Machine-learning estimates, not calculations

[ML-HSE06] 4H-SiC (P63mc), complex of a single Re atom replacing C and the Ag_C substitutional defect at nearest-neighbour separation: defect-pair binding energy for Ag_C(0) + Re_C(+2) → Ag_C–Re_C(+2) = 1.87 eV
[ML-estimated HSE06] monoclinic HfO2 (P21/c), first-neighbour pair formed by Re on the Hf sublattice and Ba occupying one Hf site (remark: shallow levels aren't counted): +2/+1 charge-state transition energy above the VBM = 0.72 eV
[ML-estimated HSE06] α-Al2O3, vacancy of Al next to interstitial Ni (remark: shallow levels aren't counted): transition level above valence band (-2/-3) = 6.08 eV